In place of calculations or measurements, all entries below give a machine-learned model's estimate of what the named method would yield. Some random noise has been added.

If estimated HSE06 is used for substitutional Cu on the Ge site in the first coordination shell of the B interstitial in SiGe, ordered as zinc blende (the real alloy is random) (remark: all defects neutral), the resulting defect-defect binding energy is 3.7 eV.
Estimated r2SCAN | an interface between Ca5Ge3 and SiGe(001) containing interstitial B (remark: an idealized interface) | segregation energy (best interface site versus semiconductor bulk, negative values favour pile-up) | -3.0 eV
We consider one F atom in place of a host O atom with a single Ag interstitial as its nearest neighbour in monoclinic ZrO2, for which the estimated HSE06 pair binding strength (energy by which the neutral pair lies below its separate neutral constituents) is about 0.4 eV.
With the estimated r2SCAN functional, the best-site segregation energy (interface minus semiconductor interior) for Se on a host lattice site in the interfacial region of Sc/Si(001) (remark: an idealized interface) works out to about -2.8 eV.
For reference, the estimated r2SCAN segregation energy per dopant atom for an interstitial Ti atom at the Ge(001) face beneath a layer of CoSi2 (fluorite type) (remark: an idealized interface) is -3.38 eV.
For Mg(0001)/MgO(001) (rock salt structure) with 6.2e14 atoms/cm² of S between film and substrate (remark: this method failed a lab check: a work of adhesion's change between two substrates), we find the estimated r2SCAN+rVV10 interfacial work of separation to be 0.4 J/m2.
